# Neural-network predictions

Calculations on a Ba<sub>0.5</sub>Pb<sub>0.5</sub>Hf<sub>0.5</sub>Ti<sub>0.5</sub>O<sub>3</sub>/BaSn<sub>0.5</sub>Hf<sub>0.5</sub>O<sub>3</sub> heterostructure, strained to SrHfO<sub>3</sub> (001) with an ML model of a dielectric-dependent hybrid + SOC (remark: this method failed a lab check) yield a valence-band offset (first layer minus the second layer) of 0.99 eV. With an ML model of a dielectric-dependent hybrid + SOC, we obtain for a KNbO<sub>3</sub>/SrTi<sub>0.25</sub>Hf<sub>0.75</sub>O<sub>3</sub> heterostructure, strained to SrTiO<sub>3</sub> (001) (remark: this method failed a lab check) a valence-band offset (first layer minus the second layer) of 0.20 eV. With an ML model of a dielectric-dependent hybrid + SOC, we obtain for PbZr0.25Ge0.75O3/AgTaO3 on Ba0.5Pb0.5Hf0.25Sn0.75O3(001) (remark: this method failed a lab check) a valence-band offset (first layer minus the second layer) of 0.16 eV. Calculations on a LaScO<sub>3</sub>/BaSn<sub>0.5</sub>Zr<sub>0.5</sub>O<sub>3</sub> heterostructure, strained to BaSnO<sub>3</sub> (001) with an ML model of a dielectric-dependent hybrid + SOC (remark: this method failed a lab check) yield a valence-band offset (first layer minus the second layer) of 0.48 eV. Calculations on PbSnO3/AgTa0.25Sb0.75O3 on YGaO3(001) with an ML model of a dielectric-dependent hybrid + SOC (remark: this method failed a lab check) yield a valence-band offset (first layer minus the second layer) of 0.10 eV. Calculations on a La<sub>0.5</sub>Y<sub>0.5</sub>Al<sub>0.5</sub>In<sub>0.5</sub>O<sub>3</sub>/AgNbO<sub>3</sub> heterostructure, strained to LaInO<sub>3</sub> (001) with an ML model of a dielectric-dependent hybrid + SOC (remark: this method failed a lab check) yield a valence-band offset (first layer minus the second layer) of -0.90 eV. Calculations on NaNbO3/KTa0.5Nb0.5O3 on La0.5Bi0.5GaO3(001) with an ML model of a dielectric-dependent hybrid + SOC (remark: this method failed a lab check) yield a valence-band offset (first layer minus the second layer) of -0.01 eV. Calculations on a K<sub>0.5</sub>Ag<sub>0.5</sub>Nb<sub>0.75</sub>Sb<sub>0.25</sub>O<sub>3</sub>/KSbO<sub>3</sub> heterostructure, strained to PbTiO<sub>3</sub> (001) with an ML model of a dielectric-dependent hybrid + SOC (remark: this method failed a lab check) yield a valence-band offset (first layer minus the second layer) of 0.50 eV. With an ML model of a dielectric-dependent hybrid + SOC, we obtain for a KNbO<sub>3</sub>/YIn<sub>0.5</sub>Sc<sub>0.5</sub>O<sub>3</sub> heterostructure, strained to LaLuO<sub>3</sub> (001) (remark: this method failed a lab check) a valence-band offset (first layer minus the second layer) of 0.44 eV. Calculations on a β-Ga<sub>1.25</sub>Al<sub>0.75</sub>O<sub>3</sub>/β-Al<sub>1.5</sub>In<sub>0.25</sub>Ga<sub>0.25</sub>O<sub>3</sub> heterostructure, strained to β-In<sub>2</sub>O<sub>3</sub> (−201) with an ML model of a dielectric-dependent hybrid + SOC (remark: this method failed a lab check) yield a valence-band offset (first layer minus the second layer) of 0.23 eV. Calculations on a NaSbO<sub>3</sub>/KTaO<sub>3</sub> heterostructure, strained to NaSbO<sub>3</sub> (001) with an ML model of a dielectric-dependent hybrid + SOC (remark: this method failed a lab check) yield a valence-band offset (first layer minus the second layer) of -0.68 eV. Calculations on a β-Al<sub>1.5</sub>In<sub>0.25</sub>Ga<sub>0.25</sub>O<sub>3</sub>/β-Ga<sub>0.75</sub>Al<sub>1.25</sub>O<sub>3</sub> heterostructure, strained to β-Al<sub>0.5</sub>Ga<sub>1.5</sub>O<sub>3</sub> (001) with an ML model of a dielectric-dependent hybrid + SOC (remark: this method failed a lab check) yield a valence-band offset (first layer minus the second layer) of -0.05 eV. Calculations on NaSbO3/LaAlO3 on La0.5Bi0.5Al0.75Sc0.25O3(001) with an ML model of a dielectric-dependent hybrid + SOC (remark: this method failed a lab check) yield a valence-band offset (first layer minus the second layer) of -0.91 eV. With an ML model of a dielectric-dependent hybrid + SOC, we obtain for a CaSn<sub>0.25</sub>Hf<sub>0.75</sub>O<sub>3</sub>/Pb<sub>0.5</sub>Sr<sub>0.5</sub>TiO<sub>3</sub> heterostructure, strained to La<sub>0.5</sub>Y<sub>0.5</sub>ScO<sub>3</sub> (001) (remark: this method failed a lab check) a valence-band offset (first layer minus the second layer) of -1.57 eV. With an ML model of a dielectric-dependent hybrid + SOC, we obtain for an Ag<sub>0.5</sub>K<sub>0.5</sub>NbO<sub>3</sub>/Sr<sub>0.5</sub>Ba<sub>0.5</sub>HfO<sub>3</sub> heterostructure, strained to BaHf<sub>0.75</sub>Sn<sub>0.25</sub>O<sub>3</sub> (001) (remark: this method failed a lab check) a valence-band offset (first layer minus the second layer) of 0.82 eV. Calculations on a BaTi<sub>0.75</sub>Hf<sub>0.25</sub>O<sub>3</sub>/BaSnO<sub>3</sub> heterostructure, strained to BaZr<sub>0.75</sub>Sn<sub>0.25</sub>O<sub>3</sub> (001) with an ML model of a dielectric-dependent hybrid + SOC (remark: this method failed a lab check) yield a valence-band offset (first layer minus the second layer) of 0.57 eV. Calculations on β-Al0.75In0.5Ga0.75O3/β-Al0.25Ga1.75O3 on β-Al0.5In0.25Ga1.25O3(001) with an ML model of a dielectric-dependent hybrid + SOC (remark: this method failed a lab check) yield a valence-band offset (first layer minus the second layer) of 0.08 eV. Calculations on a Ca<sub>0.5</sub>Ba<sub>0.5</sub>HfO<sub>3</sub>/Sr<sub>0.5</sub>Ba<sub>0.5</sub>ZrO<sub>3</sub> heterostructure, strained to K<sub>0.5</sub>Ag<sub>0.5</sub>TaO<sub>3</sub> (001) with an ML model of a dielectric-dependent hybrid + SOC (remark: this method failed a lab check) yield a valence-band offset (first layer minus the second layer) of -0.01 eV. Calculations on a β-In<sub>0.5</sub>Al<sub>1.5</sub>O<sub>3</sub>/β-Al<sub>1.25</sub>In<sub>0.25</sub>Ga<sub>0.5</sub>O<sub>3</sub> heterostructure, strained to β-In<sub>0.25</sub>Ga<sub>1.75</sub>O<sub>3</sub> (010) with an ML model of a dielectric-dependent hybrid + SOC (remark: this method failed a lab check) yield a valence-band offset (first layer minus the second layer) of -0.11 eV. Calculations on a Sr<sub>0.5</sub>Pb<sub>0.5</sub>Zr<sub>0.75</sub>Hf<sub>0.25</sub>O<sub>3</sub>/CaHfO<sub>3</sub> heterostructure, strained to SrZr<sub>0.5</sub>Hf<sub>0.5</sub>O<sub>3</sub> (001) with an ML model of a dielectric-dependent hybrid + SOC (remark: this method failed a lab check) yield a valence-band offset (first layer minus the second layer) of 1.12 eV. Calculations on a BiScO<sub>3</sub>/La<sub>0.5</sub>Y<sub>0.5</sub>Ga<sub>0.25</sub>Sc<sub>0.75</sub>O<sub>3</sub> heterostructure, strained to NdScO<sub>3</sub> (001) with an ML model of a dielectric-dependent hybrid + SOC (remark: this method failed a lab check) yield a valence-band offset (first layer minus the second layer) of 0.90 eV. Calculations on a PbSnO<sub>3</sub>/Pb<sub>0.5</sub>Ba<sub>0.5</sub>ZrO<sub>3</sub> heterostructure, strained to SrTiO<sub>3</sub> (001) with an ML model of a dielectric-dependent hybrid + SOC (remark: this method failed a lab check) yield a valence-band offset (first layer minus the second layer) of -0.19 eV. Calculations on a KNbO<sub>3</sub>/BaTi<sub>0.5</sub>Sn<sub>0.5</sub>O<sub>3</sub> heterostructure, strained to AgNbO<sub>3</sub> (001) with an ML model of a dielectric-dependent hybrid + SOC (remark: this method failed a lab check) yield a valence-band offset (first layer minus the second layer) of 0.18 eV. With an ML model of a dielectric-dependent hybrid + SOC, we obtain for a β-Al<sub>0.5</sub>In<sub>0.25</sub>Ga<sub>1.25</sub>O<sub>3</sub>/β-AlGaO<sub>3</sub> heterostructure, strained to β-Al<sub>0.75</sub>Ga<sub>1.25</sub>O<sub>3</sub> (−201) (remark: this method failed a lab check) a valence-band offset (first layer minus the second layer) of 0.42 eV. Calculations on β-Al0.5Ga1.5O3/β-Al1.5In0.5O3 on β-In0.25Ga1.75O3(010) with an ML model of a dielectric-dependent hybrid + SOC (remark: this method failed a lab check) yield a valence-band offset (first layer minus the second layer) of 0.34 eV. Calculations on β-Al0.5In0.25Ga1.25O3/β-Al1.5Ga0.5O3 on β-Al1.25Ga0.75O3(001) with an ML model of a dielectric-dependent hybrid + SOC (remark: this method failed a lab check) yield a valence-band offset (first layer minus the second layer) of 0.42 eV. With an ML model of a dielectric-dependent hybrid + SOC, we obtain for a β-Ga<sub>0.75</sub>Al<sub>1.25</sub>O<sub>3</sub>/β-Ga<sub>1.75</sub>In<sub>0.25</sub>O<sub>3</sub> heterostructure, strained to β-Al<sub>0.5</sub>In<sub>0.25</sub>Ga<sub>1.25</sub>O<sub>3</sub> (001) (remark: this method failed a lab check) a valence-band offset (first layer minus the second layer) of -0.18 eV. With an ML model of a dielectric-dependent hybrid + SOC, we obtain for a K<sub>0.5</sub>Ag<sub>0.5</sub>Ta<sub>0.5</sub>Nb<sub>0.5</sub>O<sub>3</sub>/Na<sub>0.5</sub>K<sub>0.5</sub>TaO<sub>3</sub> heterostructure, strained to Sr<sub>0.5</sub>Pb<sub>0.5</sub>SnO<sub>3</sub> (001) (remark: this method failed a lab check) a valence-band offset (first layer minus the second layer) of 0.27 eV. Calculations on a KTaO<sub>3</sub>/Y<sub>0.5</sub>La<sub>0.5</sub>ScO<sub>3</sub> heterostructure, strained to PbSnO<sub>3</sub> (001) with an ML model of a dielectric-dependent hybrid + SOC (remark: this method failed a lab check) yield a valence-band offset (first layer minus the second layer) of 0.13 eV. With an ML model of a dielectric-dependent hybrid + SOC, we obtain for a La<sub>0.5</sub>Bi<sub>0.5</sub>Ga<sub>0.5</sub>In<sub>0.5</sub>O<sub>3</sub>/BiGaO<sub>3</sub> heterostructure, strained to KTaO<sub>3</sub> (001) (remark: this method failed a lab check) a valence-band offset (first layer minus the second layer) of -0.18 eV. Calculations on a β-AlGaO<sub>3</sub>/β-Ga<sub>1.75</sub>In<sub>0.25</sub>O<sub>3</sub> heterostructure, strained to β-Al<sub>0.25</sub>Ga<sub>1.75</sub>O<sub>3</sub> (010) with an ML model of a dielectric-dependent hybrid + SOC (remark: this method failed a lab check) yield a valence-band offset (first layer minus the second layer) of 0.02 eV. With an ML model of a dielectric-dependent hybrid + SOC, we obtain for an YSc<sub>0.5</sub>Al<sub>0.5</sub>O<sub>3</sub>/NaNbO<sub>3</sub> heterostructure, strained to K<sub>0.5</sub>Ag<sub>0.5</sub>NbO<sub>3</sub> (001) (remark: this method failed a lab check) a valence-band offset (first layer minus the second layer) of -0.16 eV.